Approximate values from a learned model for materials that may not exist (not calculations):

Sc4GeCAs [I4mm], (100) surface by ML-DFT (r2SCAN) -> work function 3.25 eV